Output of a DFT surrogate for materials that may not exist.

compound, theory, remark, work of separation W_sep [J/m2]
C49-structured zirconium disilicide (111)/antimony(0001) interface, ML-r2SCAN+rVV10, this method failed a lab check, 0.69
α-MoB-structured molybdenum monoboride (110)/vanadium(110) interface, ML-r2SCAN+rVV10, this method failed a lab check, 5.09
Al3Sc(111) on Ru-ended RuSi(111) (caesium chloride structure), ML-r2SCAN+rVV10, this method failed a lab check, 2.93
Sn-terminated 211 MAX-structured titanium tin carbide (0001)/aluminum(111) interface, ML-r2SCAN+rVV10, this method failed a lab check, 1.67
Mn5Si3-structured pentatitanium trisilicide (10−10)/ruthenium(0001) interface, ML-r2SCAN+rVV10, this method failed a lab check, 5.01
CrB-structured yttrium monosilicide (111)/antimony(0001) interface, ML-r2SCAN+rVV10, this method failed a lab check, 0.92
Pd(001) on Al-ended Nb2AlC(0001) (211 MAX structure), ML-r2SCAN+rVV10, this method failed a lab check, 4.97
C40-structured tantalum disilicide (11−21)/platinum(111) interface, ML-r2SCAN+rVV10, this method failed a lab check, 4.80